Surrogate-model predictions (not calculations).

ML-HSE06 run on Th3IrO7 in P21/m finished: electronic permittivity = 4.85
ML-HSE06 run on Ga4GeSe7 in Pc, #7 finished: electronic permittivity = 6.56